Machine-learning estimates:

With ML-r²SCAN, we obtain for hexagonal CuPtLa₂Ge₂ [P-6m2] a lowest plasma frequency ω_p of 1.07 eV.